# Neural-network predictions for possibly hypothetical materials (not first-principles results)

TlSr$_{3}$GaO$_{6}$ (space group R3m) was studied in ML-r2SCAN, where its isotopically pure average lattice thermal conductivity at room temperature (r2SCAN, BTE) equals 3.10 W m-1 K-1.
a GaI$_{3}$(010) slab (space group Cmc2$_{1}$) was studied in ML-r2SCAN, where its IP equals 6.55 eV.
Within ML-PBEsol, a Zr$_{6}$IrZn$_{5}$(132) slab (space group Cmmm) is found to have a WF of 4.15 eV.
Within ML-r2SCAN, the (100) surface of CaRh2S4 (space group Fd-3m) is found to have a surface formation energy of 0.84 J m-2.
Within an ML model of the study of adsorption in HSE06+D4 (starting from r2SCAN's structures), a TiSn$_{7}$O$_{16}$(010) slab (space group Cmmm) is found to have a HSE06-D4 adsorption energy of OH of 1.32 eV.
a Hf$_{2}$Pt$_{9}$In(210) slab (space group P4/mmm) was studied in ML-r2SCAN, where its surface formation energy equals 2.14 J m-2.
Within ML-HSE06, La$_{2}$PdSe$_{3}$ (space group Pnma) is found to have an ε$_{∞}$ of 9.4.
Within ML-r2SCAN+rVV10, Nd$_{3}$AsO$_{5}$Cl$_{2}$ (space group Cc) (remark: 4f levels left out) is found to have a predicted band-gap energy of 4.22 eV.
GePb$_{2}$O$_{3}$ (space group P$\bar{4}$m2) was studied in ML-HSEsol, where its low-frequency dielectric constant equals 15.9.
Within ML-HSE06, a TaCoSi(211) slab (space group F$\bar{4}$3m) (from the bulk band edges) is found to have an IP of 5.09 eV.
Within ML-r2SCAN, TiGe$_{23}$N$_{32}$ (space group C2/m) is found to have a low-frequency dielectric constant of 17.8.
Within ML-HSE06 + SOC, the Hg$_{0.625}$Zn$_{0.375}$S$_{0.1875}$Se$_{0.8125}$/AlAs heterojunction on a (110) In$_{0.75}$Al$_{0.25}$As substrate (remark: this method failed a lab check) is found to have a conduction band step from Hg$_{0.625}$Zn$_{0.375}$S$_{0.1875}$Se$_{0.8125}$ to AlAs of 1.20 eV.
NaNbO$_{2}$F$_{2}$ (space group P2$_{1}$/c) (T = 300 K) was studied in ML-r2SCAN, where its κ$_{lat}$ without phonon-isotope scattering equals 2.05 W m-1 K-1.
Within ML-r2SCAN, LuSe (space group Fm$\bar{3}$m) is found to have a G of 34.1 GPa.
a NaBiS$_{2}$(110) slab (space group C2/c) (from the bulk band edges) was studied in ML-HSE06, where its IP equals 4.60 eV.
Within ML-r2SCAN+rVV10, the Pt(111)/W-terminated W$_{2}$B(001) interface (remark: this method failed a lab check) is found to have a separation work of 5.93 J m-2.
The point defect Mg$_{Ga}$ in Ga$_{2}$S$_{3}$ (space group Cc) was studied in ML-r2SCAN with HSE06 band edges (remark: further charges may be stable), where its charge-state transition level (-1/0) referenced to the VBM equals 0.81 eV.
tetragonal AlInP$_{2}$(100) [zincblende (110)]/cubic GeTe(110) was studied in ML-r2SCAN+rVV10 with HSE06 band edges, where its valence band step from GeTe to AlInP$_{2}$ equals -1.16 eV.
The point defect F$_{i}$ in Te (space group P3$_{1}$21) was studied in an ML model of the study of a defect (r2SCAN+rVV10, against HSE06's band edges) (remark: further charges may be stable), where its defect formation energy at mid-gap under the most favorable growth conditions equals 1.07 eV.
the HfSiS–ZrNCl monolayer interface was studied in ML-r2SCAN+rVV10 with HSE06 band edges (remark: this method failed a lab check), where its n-type barrier height equals 0.30 eV.
Sr$_{2}$TaN$_{3}$ (space group C2/c) was studied in ML-r2SCAN, quasi-harmonic to first order, where its mean linear thermal expansion coefficient at room temperature from r2SCAN equals 9.9 ppm/°C.
Within an ML model of a dielectric-dependent hybrid + SOC, the Ba$_{0.5}$Pb$_{0.5}$SnO$_{3}$/NaTa$_{0.75}$Nb$_{0.25}$O$_{3}$ heterojunction on a (001) SrTiO$_{3}$ substrate (remark: this method failed a lab check) is found to have a valence band step from NaTa$_{0.75}$Nb$_{0.25}$O$_{3}$ to Ba$_{0.5}$Pb$_{0.5}$SnO$_{3}$ of 0.55 eV.
Cu$_{2}$WSe$_{4}$ (space group P$\bar{4}$2m) (T = 300 K) was studied in ML-r2SCAN+rVV10, where its κ$_{lat}$ without phonon-isotope scattering equals 4.9 W m-1 K-1.
a-Sr–Mg–O (39.5 at.% Sr, 10.5 at.% Mg and 50 at.% O) was studied in ML-r2SCAN+rVV10 (remark: a learned potential made the glass), where its Young's modulus (Y) equals 58 GPa.